Compound; Symmetry; Theory; Index of refraction at 589 nm
RbFeF6; P-1, no. 2; ML-r2SCAN+U shifted to the HSE06 gap; 1.8
Sr2AgRhO6; P-1, no. 2; ML-r2SCAN shifted to the HSE06 gap; 3.2
KLiTiF6; P312; ML-r2SCAN shifted to the HSE06 gap; 1.5
BaZn(BO3)2; R-3, no. 148; ML-r2SCAN shifted to the HSE06 gap; 2.0
Bi3(Se2O5)(SeO3)3F; P21; ML-r2SCAN shifted to the HSE06 gap with spin–orbit coupling; 2.1
Ba8SrSc6N12; C2; ML-r2SCAN shifted to the HSE06 gap; 2.7
SrGaS3; C2/c, no. 15; an ML model of an independent-particle absorption spectrum (r2SCAN+rVV10, shifted to HSE06's gap); 2.3
Bi6SnTe10; R-3m; ML-r2SCAN+rVV10 shifted to the HSE06 gap; 6.1
Ca3BN2I3; R32, no. 155; ML-r2SCAN+rVV10 shifted to the HSE06 gap; 2.0
Rb4Si2SnGe2Te11; Pna21; ML-r2SCAN+rVV10 shifted to the HSE06 gap; 3.4
Sr4SbPI2; P4/m, no. 83; ML-r2SCAN+rVV10 shifted to the HSE06 gap; 2.8
RbTlSe5; Cm, no. 8; ML-r2SCAN+rVV10 shifted to the HSE06 gap; 3.7
CaZn(AsO4)Cl; C2/c, no. 15; ML-r2SCAN shifted to the HSE06 gap; 1.8
K4ICl3; Cmmm; ML-r2SCAN+rVV10 shifted to the HSE06 gap; 1.6
LiGaBr4; P2_1/c, no. 14; ML-r2SCAN+rVV10 shifted to the HSE06 gap; 1.9
C8H16CuN4O2; P-1, no. 2; ML-r2SCAN+rVV10 shifted to the HSE06 gap; 1.7
Li2RhGeO6; Pnn2, no. 34; ML-r2SCAN shifted to the HSE06 gap; 3.2
C14H15NO2S; P-1; ML-r2SCAN+rVV10 shifted to the HSE06 gap; 1.8
SeBr2; P1, no. 1; ML-r2SCAN shifted to the HSE06 gap with spin–orbit coupling; 3.0
Tl3OI; P2_1, no. 4; ML-r2SCAN+rVV10 shifted to the HSE06 gap; 3.1
HgGa4Sb4S; Pca2_1, no. 29; an ML model of an independent-particle absorption spectrum (r2SCAN, shifted to HSE06's gap); 4.4
BeInGaS4; I-4, no. 82; ML-r2SCAN+rVV10 shifted to the HSE06 gap; 2.4
CuPtO3; P6_3mc, no. 186; ML-r2SCAN shifted to the HSE06 gap; 2.9
In3TiBr6; P2_1/c, no. 14; ML-r2SCAN+U+rVV10 shifted to the HSE06 gap; 2.5
Si7H6N2S; P2_1/m, no. 11; ML-r2SCAN+rVV10 shifted to the HSE06 gap; 2.5
MgCdZnO3; P4/nmm, no. 129; ML-r2SCAN shifted to the HSE06 gap; 2.1
ordered FrCs0.4Rb0.6Rh2; C2, no. 5; ML-r2SCAN shifted to the HSE06 gap with spin–orbit coupling; 2.9
Ba4W3O10; Cmce, no. 64; ML-r2SCAN+U shifted to the HSE06 gap; 2.4
Mg3O2S; Immm, no. 71; ML-r2SCAN shifted to the HSE06 gap; 2.0
SbAs7W8O40; F23, no. 196; ML-r2SCAN shifted to the HSE06 gap; 2.1
AlB3H40C4N12; I-4m2; ML-r2SCAN+rVV10 shifted to the HSE06 gap; 1.6
ordered BiSeBr0.5Cl0.5; Pmm2, no. 25; ML-r2SCAN shifted to the HSE06 gap with spin–orbit coupling; 3.9